Surrogate-model predictions

We ran ML-predicted HSE06 hybrid DFT on O-vacancy-assisted migration of O-site Se in anatase TiO$_2$ in I4$_1$/amd (neutral charge state) and found that its migration barrier is 2.86 eV.
When interstitial Sn diffusion in θ-Al$_2$O$_3$ in C2/m (2+ charge state) is calculated with estimated r2SCAN meta-GGA, the migration barrier is 1.23 eV.
We ran estimated r2SCAN meta-GGA on interstitial W diffusion in ZnTe (4+ charge state) and found that its migration barrier is 1.5 eV.